Machine-learning estimates (not first-principles results):

ML-HSE06+SOC run on junction between GaP and GaAs, coherently strained to (001)-oriented GaAs (remark: this method failed a lab check) finished: conduction-band edge of the second layer above that of the first layer = 0.0 eV
ML-r²SCAN+rVV10 run on rhombohedral GeSb2Se7 (space group R-3m, rhombohedral), (10-11) slab finished: work function = 5.4 eV
ML-r²SCAN run on orthorhombic Cd3Ga8La3 (space group Immm, orthorhombic), (123) slab finished: work function = 3.8 eV
ML-r²SCAN run on monoclinic Hg3In2Te6 (space group C2, monoclinic) finished: predicted energy band gap = 0.6 eV
ML-HSE run on NiTaAsO6 (space group P312) finished: predicted energy band gap = 4.0 eV
ML-HSE06+SOC run on junction between CdTe and InAlSb (75% In), coherently strained to (001)-oriented CdTe (remark: this method failed a lab check) finished: conduction-band edge of the second layer above that of the first layer = -0.2 eV
an ML model of a dielectric-dependent hybrid+SOC run on junction between PbHfO3 and K0.5Ag0.5NbO3, coherently strained to (001)-oriented La0.5Y0.5ScO3 (remark: this method failed a lab check) finished: conduction-band edge of the second layer above that of the first layer = -1.0 eV
ML-r²SCAN+rVV10 run on rhombohedral ordered Ba0.5Sr0.5TeS3 (space group R3, rhombohedral), (0001) slab finished: VBM depth below vacuum = 5.5 eV
ML-r²SCAN run on monoclinic GeO5Tl2 (space group C2/c, monoclinic), Ge/Tl site exchange, charge: 0 finished: formation energy of a close antisite pair = 1.7 eV
ML-r²SCAN+rVV10 with HSE06 band edges run on TaN(10-10) (P-62m) contact on tetragonal SnO(001) (remark: this method failed a lab check) finished: barrier height ΦBn = -0.2 eV
ML-r²SCAN+rVV10 run on single-layer HfSe2 in contact with Td-WTe2 finished: unrelaxed work of separation W_sep = 0.3 J/m2
ML-r²SCAN with HSE06's shift run on a-Ge8As14Te63S15 (at.%) (remark: a learned potential made the glass; this method failed a lab check) finished: predicted band gap energy by the Tauc method = 0.7 eV
ML-r²SCAN with HSE06 band edges run on Ti3Rh5 in contact with ZnO(000-1) (remark: this method failed a lab check) finished: barrier height ΦBn = 0.3 eV
ML-G0W0 with spin-orbit coupling run on monoclinic As2OS2 (space group P2, monoclinic) finished: predicted energy band gap = 2.8 eV
ML-r²SCAN with HSE06's shift run on a-Si0.62Al0.38O0.557N0.835 (remark: a learned potential made the glass; this method failed a lab check) finished: predicted band gap energy by the Tauc method = 4.9 eV
ML-r²SCAN run on HfRh5Ge (space group P4/mmm) finished: B0 = 223 GPa